Estimates for ideal, clean interfaces

Q: What does surrogate r2SCAN+rVV10 give for Pn-3m SiC2N4(110) on Pm-3m SrTiO3(110)?
A: The work per unit area to separate the interface into two free surfaces is 1 J/m².